At the ML-r²SCAN with HSE06 band edges level, a Ga$_\text{Ge}$ center in ordered Ge$_{0.25}$Si$_{0.75}$ [P$\bar{4}$m2] (remark: further charges may be stable) shows a transition level above valence band (0/-1) of 0.0 eV.
At the ML-HSE06 level, a Se$_\text{F}$ center in PtSeF$_{2}$ [Pca2$_{1}$] (remark: further charges may be stable) shows a transition level above valence band (0/-1) of 1.4 eV.
At the ML-HSE06 level, an Au$_\text{Mg}$ center in melilite-type MgBa$_{2}$Si$_{2}$O$_{7}$ (remark: further charges may be stable) shows a transition level above valence band (0/-1) of 3.2 eV.
At the ML-HSE06 level, a Sn$_\text{Hf}$ center in Hf$_{3}$O$_{3}$N$_{2}$ [Cm] (remark: further charges may be stable) shows a transition level above valence band (0/-1) of 3.5 eV.
At the ML-r²SCAN with HSE06 band edges level, La on Zr's site in ZrO2 [Pca21] (remark: further charges may be stable) shows a transition level above valence band (0/-1) of 0.8 eV.
According to ML-HSE06, a Te$_\text{Se}$ center in SnZnCuAgSe$_{4}$ [I$\bar{4}$] (remark: further charges may be stable) has a transition level above valence band (0/-1) of 1.2 eV.
According to ML-r²SCAN with HSE06 band edges, S on B's site in AgBS2 [I-42d] (remark: further charges may be stable) has a transition level above valence band (0/-1) of 1.2 eV.
At the ML-r²SCAN with HSE06 band edges level, a V$_\text{Ag}$ center in ZnAg$_{2}$SiS$_{4}$ [Pmn2$_{1}$] (remark: further charges may be stable) shows a transition level above valence band (0/-1) of 0.2 eV.